| Formula | Theory | Remark | Hole barrier from the first layer into the second [eV] |
|---|---|---|---|
| Si0.25Ge0.65625Sn0.09375/AlAs interface on a (001) AlAs0.5Sb0.5 substrate | ML-HSE06 + spin-orbit coupling | this method failed a lab check | 0.98 |
| Si/Al0.6875Ga0.3125As0.5P0.5 interface on a (001) Si substrate | ML-HSE06 + spin-orbit coupling | this method failed a lab check | 0.13 |
| ZnSe/In0.0625Al0.9375As0.125P0.875 interface on a (001) Al0.125Ga0.875P substrate | ML-HSE06 + spin-orbit coupling | this method failed a lab check | 0.08 |
| In0.625Ga0.375As0.75Sb0.25/InAs interface on a (001) InSb substrate | ML-HSE06 + spin-orbit coupling | this method failed a lab check | 0.22 |
| InxGa1−xSb (x = 0.3125)/InxAl1−xAs (x = 0.5625) interface on a (001) AlAs0.25Sb0.75 substrate | ML-HSE06 + spin-orbit coupling | this method failed a lab check | 0.94 |
| Al0.5625Ga0.4375As0.6875Sb0.3125/InxGa1−xP (x = 0.6875) interface on a (110) GaAs substrate | ML-HSE06 + spin-orbit coupling | this method failed a lab check | 0.61 |
| AlAs/ZnSe1−xTex (x = 0.25) interface on a (001) AlSb substrate | ML-HSE06 + spin-orbit coupling | this method failed a lab check | 0.16 |
| Si0.21875Ge0.78125/InAs on Ge(001) | ML-HSE06 + spin-orbit coupling | this method failed a lab check | 0.07 |